Calculated results with some random noise added

A defect pair of an Y-on-Hf substitution and a C-on-O substitution in HfZrO₄ (Pc) (an ordered alloy) was studied in approximate HSE06, where its association energy (positive = bound) for neutral defects equals 2.62 eV.
A defect pair of a Mg-on-Al substitution and a Hf-on-Al substitution in rhombohedral LaAlO₃ was studied in approximate HSE06, where its association energy (positive = bound) for (Hf_Al–Mg_Al)²⁺ from Hf_Al⁺ + Mg_Al⁺ equals -0.16 eV.